ML-r²SCAN+rVV10 gives C12H24INaO6 (R-3) an electron effective mass of 1.18 m₀.
ML-r²SCAN+rVV10 with HSE06 band edges predicts that a film of CaGeN2(100) [I-42d] on TeO2(110) [P41212] has a valence band offset of CaGeN2 with respect to TeO2 of 0.99 eV.
ML-G0W0 with spin-orbit coupling predicts that Sr5TePb12Se4S12 (I4/m) has an estimated electronic band gap of 1.22 eV.
ML-r²SCAN+rVV10 predicts that the (110) In2SnS surface (I-42d) (from the bulk band edges) has a VBM depth below vacuum of 4.80 eV.
ML-r2SCAN predicts that YSiN2 (I-42d) (at 300 K) has an isotopically pure lattice thermal conductivity of 7.0 W m⁻¹ K⁻¹.
an ML model of a dielectric-dependent hybrid + spin-orbit coupling predicts that PbZr0.75Ti0.25O3/BaSnO3, pseudomorphic on PrScO3(001) (remark: this method failed a lab check) has a conduction band offset of BaSnO3 with respect to PbZr0.75Ti0.25O3 of -1.16 eV.
ML-r²SCAN+rVV10 predicts that Si3GeMo2Se3S6 (P3m1) has a mean κ_lat at room temperature with no phonon–isotope scattering (r2SCAN phonon BTE) of 24.1 W m⁻¹ K⁻¹.
ML-r²SCAN+rVV10 predicts that single-layer BiOI contacted by TaSe2 has an unrelaxed work of separation W_sep of 0.24 J/m^2.
ML-r2SCAN predicts that Be3Cr on amorphous HfO2 with 7 O/nm² between them (remark: a learned potential made the glass) has an unrelaxed work of separation of 3.25 J/m^2.
ML-r²SCAN+rVV10 with HSE06 band edges predicts that a film of SrCN2(01-12) [R-3m] on NaBiO3(0001) [R-3] has a valence band offset of SrCN2 with respect to NaBiO3 of 2.29 eV.
ML-r²SCAN+rVV10 predicts that amorphous Hf84Si12Al4 oxide (remark: a learned potential made the glass) has a formation energy E_f of -3.61 eV/atom.
ML-r²SCAN+U gives Ni2V4O9 (C2/c) an E_form of -2.17 eV/atom.
ML-HSE06 predicts that Ca4SnBi4 (Pc) has a high-frequency dielectric constant of 14.5.
ML-r2SCAN predicts that Zr3Ru2Zn (P4/mmm) has an estimated electronic band gap of 0.00 eV.
ML-HSE06 predicts that Ba5LaHo3GaTe8 (C2/m) (remark: 4f levels left out) has an estimated electronic band gap of 0.00 eV.
ML-HSE06 gives LaZrTa3O11 (C2) a high-frequency dielectric constant of 4.53.